Within ML-HSE06 + spin-orbit coupling, In0.125Ga0.875As0.25Sb0.75/In0.0625Al0.6875Ga0.25As0.1875Sb0.8125 on In0.6875Al0.3125Sb(001) (remark: this method failed a lab check) is found to have a ΔEv (In₀.₁₂₅Ga₀.₈₇₅As₀.₂₅Sb₀.₇₅ relative to In₀.₀₆₂₅Al₀.₆₈₇₅Ga₀.₂₅As₀.₁₈₇₅Sb₀.₈₁₂₅) of 0.30 eV.

Within ML-HSE06 + spin-orbit coupling, Zn0.3125Mg0.6875Te/Hg0.625Zn0.375Te on ZnSe(001) (remark: this method failed a lab check) is found to have a ΔEv (Zn₀.₃₁₂₅Mg₀.₆₈₇₅Te relative to Hg₀.₆₂₅Zn₀.₃₇₅Te) of -0.85 eV.

Al0.375Ga0.625P/In0.3125Ga0.6875As on InP(001) was studied in ML-HSE06 + spin-orbit coupling (remark: this method failed a lab check), where its ΔEv (Al₀.₃₇₅Ga₀.₆₂₅P relative to In₀.₃₁₂₅Ga₀.₆₈₇₅As) equals -0.31 eV.

Within ML-HSE06 + spin-orbit coupling, In0.125Ga0.875As/AlAs on Si0.5Ge0.5(001) (remark: this method failed a lab check) is found to have a ΔEv (In₀.₁₂₅Ga₀.₈₇₅As relative to AlAs) of 0.65 eV.